ML estimates (not first-principles results).

ML-DFT-r2SCAN predicts that CuPt$_4$Pd$_4$ (space group I4/mmm) has a plasma frequency of 5.83 eV.

ML-DFT-r2SCAN predicts that RuCr$_2$V (space group F$\bar{4}$3m) has a plasma frequency of 3.07 eV.

ML-r2SCAN, from the Fermi surface gives SiRh (space group P4/mmm) a mean plasma frequency of 5.67 eV.

ML-DFT-r2SCAN gives YHfCo$_8$Sb$_2$Pd$_2$ (space group P4mm) a plasma frequency of 2.90 eV.

ML-DFT-r2SCAN gives Ni$_2$LaSbP (space group P4/nmm) a plasma frequency of 3.51 eV.

ML-r2SCAN+rVV10 gives Be$_2$IrLi (space group Fm$\bar{3}$m) a plasma frequency of 7.07 eV.

an ML model of the bands' velocities (r2SCAN, with PBEsol's spin-orbit correction) gives CaLa2Be2In3Fe (space group I4/mmm) a plasma energy in r2SCAN of 2.42 eV.

ML-DFT-r2SCAN gives SrMgTi$_2$SiPb (space group Amm2) a plasma frequency of 1.32 eV.

ML-DFT-r2SCAN predicts that YPt4Al (space group Cmmm) has a plasma frequency of 4.64 eV.

ML-DFT-r2SCAN gives Sn$_2$Ag$_5$Ga$_2$CaSr$_3$ (space group Fdd2) a plasma frequency of 2.57 eV.

ML-DFT-r2SCAN predicts that Sc3TaFe8 (space group R3m) has a plasma frequency of 3.15 eV.

ML-DFT-r2SCAN gives Ga$_3$Ag$_8$Ba$_3$ (space group C2/m) a plasma frequency of 3.18 eV.